Surrogate-model predictions

monoclinic HfO2, Ta-on-Hf substitution as a nearest neighbour of substitutional Sc on the Hf site | surrogate HSE06 (remark: shallow levels aren't counted) | transition level for +1/0 relative to the VBM 0.34 eV